Machine-learning estimates, not calculations

A pair made of C at the N position and Li at the Si position in sinoite (disilicon dinitride oxide) was studied in surrogate HSE06 (remark: shallow levels aren't counted), where its transition level above valence band (+2/+1) equals 0.92 eV.